Throughout this document, values are a machine-learned model's estimates of what the named functional would produce, not calculations or measurements. Some random noise has been added.

[ML-predicted HSE06] The neutral-pair binding energy (positive when the pair is more stable than its separate neutral parts) for HfZrO4 containing Pt at an interstitial site and the Ti_i defect as nearest neighbours is 1.49 eV.
For monolayer MoTe2 containing one Nb atom in place of a host Te atom and one Bi atom in place of a host Mo atom as nearest neighbours, ML-predicted HSE06 gives the association energy (energy released on pairing, with all species neutral) as 0.8 eV.
The defect-pair binding energy obtained with ML-predicted HSE06 for GaN (P63mc) with interstitial Au sitting right next to an extra Al atom between lattice sites (remark: all defects neutral) is 2.0 eV.
For the neutral-state binding energy for In occupying one B site paired with the Hf interstitial at nearest-neighbour distance in zinc-blende BAs, the ML-predicted HSE06 value is 0.46 eV.
The table lists the ML-predicted HSE06 neutral-pair binding energy for substitutional Pd on the Al site and an empty O lattice site in adjacent positions in the rhombohedral LaAlO3 lattice as 2.7 eV.
Estimated pair binding strength (energy by which the neutral pair lies below its separate neutral constituents) for substitutional Au on the Zr site and the Sb_Zr substitutional defect side by side in monoclinic ZrO2 (ML-predicted HSE06): 3.5 eV.
If ML-predicted HSE06 is used for a single Si atom replacing N in the first coordination shell of Si on the N sublattice in bulk hexagonal BN, the resulting binding energy (neutral pair relative to its separate neutral parts, positive if bound) is 1.61 eV.
The ML-predicted HSE06 number for the defect-pair binding energy of a single Zn vacancy in the first coordination shell of In substituting for Zn in zinc-blende ZnS (remark: all defects neutral) is 3.7 eV.
Applied to the 1NN complex of Sb at a site normally held by Se with substitutional Pd on the W site in monolayer WSe2, ML-predicted HSE06 gives the neutral-pair binding energy as about 1.14 eV.
With ML-predicted HSE06, the neutral-pair binding energy for a pair of adjacent defects in zircon, ZrSiO4 comprising the Mn_Si substitutional defect and Ru occupying one Si site is 1.0 eV.
For the defect-pair binding energy for substitutional Mg on the W site next to Al occupying one W site in bulk 2H-WSe2 (remark: all defects neutral), the ML-predicted HSE06 value is 0.81 eV.
For Ge occupying one Si site and a single vanadium interstitial side by side in 4H-SiC (remark: all defects neutral), the binding energy at the ML-predicted HSE06 level of theory is 0.81 eV.
The ML-predicted HSE06 pair binding energy for the first-neighbour pair formed by substitutional C on the La site and a single W atom replacing Al in LaAlO3 (R-3c) (remark: all defects neutral) is 1.95 eV.
Result for Be substituting for Sn paired with interstitial B at nearest-neighbour distance in SnO (P4/nmm), ML-predicted HSE06 level, binding energy (cost of moving the two defects far apart, all species neutral): 1.0 eV.
With ML-predicted HSE06, the pair binding energy for In at a site normally held by B immediately neighbouring the Bi_B substitutional defect in cubic BN (remark: all defects neutral) is about 0.48 eV.
In this work, the binding energy (drop in energy from two distant neutral defects to one neutral pair) for Ag substituting for In as a nearest neighbour of Y occupying one In site in bixbyite In2O3 at the ML-predicted HSE06 level is 0.1 eV.
ML-predicted HSE06 neutral binding energy (referenced to the two isolated neutral defects, positive if pairing is favoured) for the nearest-neighbour configuration of a single Pt atom replacing Y and a single Ba atom replacing Y in Y2O3 (Ia-3): 0.9 eV.
